Within an ML model of a learned potential, amorphous Si41Al33Sc17Y9 oxynitride with 26% N is found to have a mass per unit volume of 3.19 g cm⁻³.